Surrogate-model predictions

Crystal, Functional, Remark, Work of separation [J/m²]
P21/c LaTaO4(011) on P63mc ZnO(11-20), surrogate r²SCAN+rVV10, -, 0.87
Ag (111) covered by Ru4Si3 (010), surrogate r²SCAN+rVV10, -, 2.49
Hf3Si2 (100) covered by Pb (110), surrogate r²SCAN+rVV10, -, 2.12
AuI (001) covered by Ru (10-11), surrogate r²SCAN+rVV10, this method failed a lab check: work of separation, 1.29
F-43m NiMnSb(110) on Pnma SrGd2O4(001), surrogate r²SCAN+rVV10, this method failed a lab check: work of separation, 1.31
AlP (110) covered by CoPt (001), surrogate r²SCAN+rVV10, this method failed a lab check: work of separation, 3.05
Cmce Ga(100) on P6/mmm LaCu2(0001), surrogate r²SCAN+rVV10, -, 2.63
Fm-3m Cu(100) on R-3m KLaO2(10-14), surrogate r²SCAN+rVV10, this method failed a lab check: work of separation, 0.75
Pm-3m ScRh3(100) on Pm-3m ErMg(100), surrogate r²SCAN+rVV10, -, 4.58
TiO2 (110) [P42/mnm] covered by CuInO2 (01-12), surrogate r²SCAN+rVV10, -, 0.65
Fm-3m DyH2(111) on R-3m RbYS2(10-14), surrogate r²SCAN+rVV10, this method failed a lab check: work of separation, 0.62
BaPd (010) covered by YIr2 (110), surrogate r²SCAN+rVV10, -, 2.26
P-62m Pd2Ge(10-10) on Pm-3m HfRu(110), surrogate r²SCAN+rVV10, -, 3.88
HfGeO4 (001) covered by Au (110), surrogate r²SCAN+rVV10, this method failed a lab check: work of separation, 0.7
LuRh2 (110) covered by ZrTe2 (0001), surrogate r²SCAN+rVV10, -, 1.65
Pnma Pd3B(001) on Fm-3m Th(111), surrogate r²SCAN+rVV10, -, 3.59
Cmcm Pd3Te2(021) on Fd-3m Mg2GeO4(111), surrogate r²SCAN+rVV10, this method failed a lab check: work of separation, 1.26
Fd-3m LaRh2(110) on P6/mmm YbSi2(10-11), surrogate r²SCAN+rVV10, -, 3.09
YZn (111) covered by ZrTe (11-20), surrogate r²SCAN+rVV10, -, 1.86
PbS (100) covered by Ti3InN (100), surrogate r²SCAN+rVV10, this method failed a lab check: work of separation, 2.28
Fd-3m LaPt2(110) on P21/m TaSe3(001), surrogate r²SCAN+rVV10, -, 1.57
HfGeTe4 (010) covered by CuGaSe2 (110), surrogate r²SCAN+rVV10, -, 0.3
K (110) in contact with LiGaO2 (010), surrogate r²SCAN+rVV10, this method failed a lab check: a work of adhesion's change between two substrates, 0.72
TaP (103) covered by tetragonal YSi2 (001), surrogate r²SCAN+rVV10, -, 1.87